Rough figures, taken from calculations and perturbed at random.

With approximate HSE06, the pair binding energy (positive = bound) for neutral pair from neutral constituents for the silicon–silicon complex (Si_Al–Si_Al) in rhombohedral LaAlO₃ (R3̄c, no. 167) is about -0.43 eV.
Going by approximate HSE06, the pair binding energy (positive = bound) for neutral pair from neutral constituents for the titanium–aluminum complex (Ti_Hf–Al_Hf) in HfZrO₄ (Pc, no. 7, ordered arrangement of the alloy atoms) (remark: Al_Hf–Ti_Hf can rearrange into a lower defect) should be about -0.7 eV.
The approximate HSE06 functional places the pair binding energy (positive = bound) for neutral pair from neutral constituents for Al on Ga's site next to C on Ga's site in wurtzite GaN (P63mc) at about 0.06 eV.
The approximate HSE06 result for the pair binding energy (positive = bound) for neutral pair from neutral constituents of As on N's site next to B on Ga's site in wurtzite GaN (P63mc) is 1.10 eV.
The approximate HSE06 result for the pair binding energy (positive = bound) for neutral pair from neutral constituents of the antimony–arsenic complex (Sb_Si–As_Si) in zinc-blende SiGe (ordered arrangement of the alloy atoms) is -0.25 eV.
For the vacancy–vacancy complex (Va_O–Va_La) in A-La₂O₃ (remark: the host may rearrange around v_La–v_O(0); the host may rearrange around v_La(0)), the pair binding energy (positive = bound) for neutral pair from neutral constituents at the approximate HSE06 level of theory is 5.4 eV.
